These calculated values have been blurred a little, so none is exact.

We consider Co Σ9(114) GB (structure 2) + 2C_i (sites 1 and 3), for which the approximate LDA (VASP) segregation energy per defect is -0.43 eV.
The entry for diffusion of interstitial platinum in GaAs (gallium arsenide) (F-43m, no. 216, zinc-blende, neutral) records the approximate HSE06 hybrid DFT migration barrier for 3D diffusion as about 0.98 eV.
If you need the valence band lineup (GaAs measured from Ge) for the interface of GaAs on Ge(110), approximate HSE06 hybrid DFT gives about -0.54 eV.
At the approximate r2SCAN meta-GGA level, the lowest calculated energy vs. the NN pair (charge +1, separation 3.56 Å) for a defect pair of a substitutional tin atom and a substitutional nitrogen atom in C (carbon) (Fd-3m, no. 227) is about 1.72 eV.
The approximate HSE06 hybrid DFT result for the E(+2/0) - E_VBM of a defect pair of a hafnium-on-yttrium substitution and a fluorine-on-oxygen substitution in C-type yttrium oxide is 4.98 eV.
Approximate r2SCAN meta-GGA | beryllium-vacancy-assisted migration of beryllium-site zinc in BeO (beryllium oxide) (P6_3mc, no. 186, wurtzite, -2 charge state) | ΔEm for migration in the (0 0 1) plane | about 1.50 eV
We report the approximate r2SCAN meta-GGA grain boundary segregation free energy for Au with Bi in solid solution (750 K) as -0.49 eV.
System: monolayer α-In2Se3 (octahedral In down) on Zr(0001) (remark: the sheet didn't stay whole; this method failed a lab check: a barrier's change between two contacts, against spectra); functional: approximate r²SCAN+rVV10 with HSE06 band edges; Schottky barrier Φn: about 0.5 eV.
The approximate r²SCAN (Ansatz, on a learned potential's structure, mesh ang: 32) value of the segregation energy per defect for a Σ5(210) boundary in Rh with Si segregated interstitially at both position 1 and position 2 is about -0.41 eV.
According to approximate HSE06 hybrid DFT, the change in the band discontinuities (Si0.75Ge0.25 minus silicon) for O as an interstitial at the interface of Si0.75Ge0.25 on Si(110) (1.19×10¹⁴ per cm²) (remark: the alloy is an ordered stand-in) equals about -0.02 eV.
Next is the cubic TaC(100)/SiC(110) [F-43m] interface (remark: this method failed a lab check: a barrier's change between two metals on one substrate), where approximate r²SCAN+rVV10 with HSE06 band edges puts the Schottky barrier Φn at 0.7 eV.
